Properties predicted by machine learning for real and hypothetical materials (not calculations).

With ML-r2SCAN+rVV10, we obtain for Br2 Cs2 F4 Sn1 (space group I4/mmm, No. 139) a ΔE_f with SOC of -2.51 eV atom⁻¹.
Calculations on Fe2 Hf3 Tc1 (space group F222, No. 22) with ML-DFT (r2SCAN) yield a ΔE_f with SOC of -0.17 eV atom⁻¹.